Neural-network predictions for known or invented materials (not first-principles results):

compound	symmetry	theory	remark	predicted volume deformation potential of the minimum direct band gap [eV]
Fe12H12CrO6	R3	ML-r2SCAN+rVV10	-	0.15
Co3O2F2	Pmma	ML-r2SCAN+U	-	0.73
Ti2H6MnO6P2	C2	ML-r2SCAN+rVV10	-	2.05
Rb3Na6CaMn2Bi5	I4122	ML-r2SCAN+rVV10	-	-2.62
C9H8FeV4O3	P-1	ML-r2SCAN+rVV10	-	-0.23
C12H13CoCl2N5	P-1	ML-r2SCAN+rVV10	-	0.42
GaSeBr7	Pc	ML-r2SCAN+rVV10	-	0.45
CaMgPF	P3	ML-r2SCAN	-	-0.82
AgInSiSe4	I-4	ML-r2SCAN+rVV10	-	-1.62
Ag6Ti2O7	P21	ML-r2SCAN	-	0.06
Ag2SeSiS4	Pmn21	ML-r2SCAN	-	-0.26
BePb(AsO4)2	C2/c	ML-r2SCAN	-	-3.19
C7H11NO4Se	P-1	ML-r2SCAN+rVV10	-	1.32
BeRh2O4	Pmm2	ML-r2SCAN	-	-1.87
YHfBO5	P3121	ML-r2SCAN	-	-1.94
CaLaAsTe	R3m	ML-r2SCAN+rVV10	-	2.04
AuPO3	R-3c	ML-r2SCAN	-	0.56
TaH2ClTe	P21	ML-r2SCAN+rVV10	-	0.99
Ni2FeAsO6	P1	ML-r2SCAN+U	-	0.23
Sr2TbSbO6	P21/c	ML-r2SCAN	4f levels left out	-9.65
NiGa2MoO6	C2/c	ML-r2SCAN+U	-	0.29
MnBi4AsSeS9	Pm	ML-r2SCAN+rVV10	-	1.11
SrTaO2N	C2221	ML-r2SCAN	-	1.10
GeBi23SbCO40	Pmna	ML-r2SCAN	-	1.71
K5InS4	P21/m	ML-r2SCAN	-	-1.73
LaBi3S6	P21/m	ML-r2SCAN+rVV10	-	-0.41
Sr2MnInPd2S9	Cc	ML-r2SCAN	-	0.96
HfPTe3	R-3	ML-r2SCAN+rVV10	-	1.22
YNbO4	C2/m	ML-r2SCAN	-	-1.54
CrPSe	P213	ML-r2SCAN	-	-2.77
Tl2SnF6	R-3m	ML-r2SCAN	-	3.07
Y6Mn7VAs2O23	P21/c	ML-r2SCAN+U	-	3.31